At the ML-DFT-r2SCAN level, Cr3CuMo3S10 in Pnma, No. 62 shows a shear modulus of 47.5 GPa.
According to ML-DFT-HSE06, Ni2FeCr3O8 in R-3m, No. 166 has an electronic permittivity of 4.93.
At the ML-DFT-r2SCAN level, the (12-32) surface plane of Zr2CoAl3 in R-3m, No. 166 shows a work function of 3.93 eV.
At the ML-r²SCAN+rVV10 level, the (010) surface plane of ordered In0.5GaAl0.5O3 in Cm, No. 8 shows a surface energy of 1.78 J/m².
According to ML-r²SCAN on a learned potential's paths, Vac(Zn) migration in ordered CaMg0.5Zn0.5 in Cmcm, No. 63 (path: the easiest) has a migration barrier of 0.90 eV.
According to an ML model of a dielectric-dependent hybrid+SOC, SrZrO3/Sr0.5Pb0.5Hf0.75Ti0.25O3 on PbZr0.75Ti0.25O3(001) (remark: this method failed a lab check) has a hole barrier from the first layer into the second of -1.28 eV.
At the ML-DFT-HSE06 level, amorphous Ge22S11Se67 (remark: a learned potential made the glass) shows an estimated gap without tail states of 2.49 eV.
At the ML-DD-RSH-CAM level, N on Sm's site in SmN in P63mc (remark: further charges may be stable; 4f levels left out) shows a transition level above valence band (+1/0) of 1.38 eV.